Mg2SeS (I-42d) by ML-DFT-HSE06 → refractive index 2.00
Mg₄CdS₅ (magnesium cadmium sulfide) (P3m1) by ML-r²SCAN and HSE06 → refractive index 1.99
La₂MnZnS₄O₂ (P-1) by ML-DFT-HSE06 → refractive index 2.68
Sr₃NiTa₂O₉ (strontium nickel tantalum oxide) (P-3m1) by ML-DFT-HSE06 → refractive index 2.03
BeMgSi₂P₄ (I-4) by ML-DFT-r2SCAN → refractive index 2.89
SnAsNbO₆ (P4₂nm) by ML-DFT-HSE06 → refractive index 2.34
SrVGe4O10 (P4/ncc) by ML-r²SCAN+U and HSE06 → refractive index 1.72
Bi₃TaO₇ (bismuth tantalum oxide) (Cmcm) by ML-r²SCANh, of the electrons alone, at long wavelengths → refractive index 2.45
Rb₂Ra₂FeNb₃O₁₂ (R3m) by ML-PBEsol+U, of the electrons alone, at long wavelengths → refractive index 2.50
Ca₆CrO₈ (calcium chromium oxide) (Fm-3m) by ML-PBEsol+U → refractive index 2.05
Ag2SnSiSeS3 (Cm) by ML-r²SCANh, of the electrons alone, at long wavelengths → refractive index 2.68
Mg2OS (R-3m) by ML-DFT-HSE06 → refractive index 2.03
Cr2Se3 (R-3) by ML-DFT-HSE06 → refractive index 3.50
Mg4Ti3IrO12 (P4/m) by ML-r²SCAN+U and HSE06 → refractive index 2.21
SrGeIrO₆ (P-31c) by ML-DFT-HSE06 → refractive index 2.24
Rb₂NaYCl₆ (rubidium sodium yttrium chloride) (P1) by ML-DFT-HSE06 → refractive index 1.586
MgHgO₂ (magnesium mercury oxide) (R3m) by ML-DFT-HSE06 → refractive index 2.07
Ca₂SrSn₂O₇ (calcium strontium tin oxide) (I4/mmm) by ML-DFT-HSE06 → refractive index 1.89
Sr₂OTe (Cmmm) by ML-r²SCAN and r²SCAN+rVV10 → refractive index 2.19
CuO(SeO₄) (C2) by ML-DFT-HSE06 → refractive index 1.88
Cs₇Mo₃O₁₃ (cesium molybdenum oxide) (P2₁/m) by ML-DFT-r2SCAN → refractive index 1.69
SrMgHf₇O₁₆ (strontium magnesium hafnium oxide) (P1) by ML-PBE0, of the electrons alone, at long wavelengths → refractive index 1.99
Mn₃Ge₂O₁₀ (Cm) by ML-DFT-HSE06 → refractive index 2.33
Sr₂MoO₅ (strontium molybdenum oxide) (Pnma) by ML-DFT-HSE06 → refractive index 1.99
cesium fluoride (CsF) (C2) by ML-r²SCAN0, of the electrons alone, at long wavelengths → refractive index 1.476
H3CSeClF2 (P21/c) by ML-DFT-HSE06 → refractive index 1.67
Ga₃(C₄O₄)₂(OH)₂ (C2/m) by ML-DFT-HSE06 → refractive index 1.70
Cu2YAlS4 (I-4) by ML-DFT-HSE06 → refractive index 2.41
MoO2(SO3) (P21/m) by ML-r²SCAN, of the electrons alone, at long wavelengths → refractive index 2.10
LaY₃AsP₃O₁₂ (R3m) by ML-DFT-r2SCAN → refractive index 1.89
SbTeCl (P63mc) by ML-DFT-HSE06 → refractive index 3.06
CsRb₂Fe₆S₉ (cesium rubidium iron sulfide) (P4/mbm) by ML-DFT-HSE06 → refractive index 2.33